Within ML-r²SCAN+U, NiCuInF6 (space group P-1) is found to have a C33 of 80 GPa.